Estimated by a model fitted to DFT

crystal; method; separation work [J/m2]
AgScSe2(10-10)/CaF2(111); ML-estimated r2SCAN+rVV10; 0.7
TmIn3(100)/Cr2AlC(0001); ML-estimated r2SCAN+rVV10; 3.5